Rough figures, taken from calculations and perturbed at random.

The approximate HSE06 hybrid DFT value of the binding energy of the complex (neutral pair from neutral constituents, isolated defects minus complex) for a pair made of an O vacancy and a Mg-on-In substitution in bixbyite In2O3 (Ia-3) is 2.81 eV.
Our approximate r2SCAN meta-GGA estimate of the ΔE for impurity transfer (bulk Si → bulk Si0.5Ge0.5) for the Na interstitial at the interface between Si0.5Ge0.5 and the Si(001) substrate (1.69×10¹⁴ atoms/cm²) (remark: the alloy is an ordered stand-in) is about -0.20 eV.
For reference, the approximate r²SCAN+rVV10 with HSE06 band edges electron barrier from BiTeBr into MgPSe3 for a MgPSe3/BiTeBr van der Waals heterostructure is about 2.0 eV.
The approximate HSE06 hybrid DFT bulk-to-interface segregation energy ΔE_seg (AlAs bulk reference) for Be substituting for Al or Ga at the AlAs/GaAs(001) interface (1.56×10¹⁴ atoms/cm²) is -0.3 eV.
For the As-on-P substitutional defect at the interface of In0.5Al0.5P on (001)-oriented In0.5Ga0.5P (1.55×10¹⁴ atoms/cm²), the bulk-to-interface segregation energy ΔE_seg (In0.5Ga0.5P bulk reference) at the approximate HSE06 hybrid DFT level of theory is -0.01 eV.
Modelling a pair made of a La-on-Al substitution and a La-on-Al substitution in α-Al2O3 with approximate r2SCAN meta-GGA, one finds that the trap level Et − Ev (0/+) is 0.50 eV.
Applied to a film of MnTc on a-ZrO2 (remark: a learned potential made the glass), approximate r2SCAN meta-GGA gives the ideal work of separation with unrelaxed surfaces as about 3.29 J m⁻².
With approximate r2SCAN meta-GGA, the ΔEm for 3D migration for Na migration by the interstitial mechanism in ZnTe (F-43m, zinc-blende, charge +1) is about 0.84 eV.
We consider As migration by the vacancy mechanism in Si (Fd-3m, diamond-cubic, on Si's site, paired with a vacancy of Si, charge -1, unpaired electrons: 2) (remark: If the spin changes on the way, to 0 unpaired electrons, the barrier in r2SCAN could be as low as 1.15 eV; If the spin changes on the way, to 0 unpaired electrons, the barrier in HSE06 could be as low as 1.19 eV), for which the approximate r2SCAN meta-GGA ΔEm for 3D migration is about 1.64 eV.
Checked the approximate HSE06 hybrid DFT trap depth Ec − Et (2+/3+) for a pair made of a C vacancy and a Cl-on-C substitution in 4H-SiC (P63mc) and got about 2.2 eV.
When a pair made of H in an interstitial position and a Ga vacancy in 3C-GaP (remark: v_Ga can rearrange into a lower defect) is treated with approximate HSE06 hybrid DFT, the binding energy of the complex ((V_Ga-H_i) (q = 0) formed from V_Ga (q = -1) + H_i (q = +1), isolated defects minus complex) is 2.3 eV.
The value we adopt for the approximate r2SCAN meta-GGA bulk-to-interface segregation energy ΔE_seg (Si0.75Ge0.25 bulk reference) of an interfacial Tl_Ge or Tl_Si defect in the Si0.75Ge0.25/Si(001) heterostructure (0.84×10¹⁴ atoms/cm²) (remark: the alloy is an ordered stand-in) is about 0.04 eV.
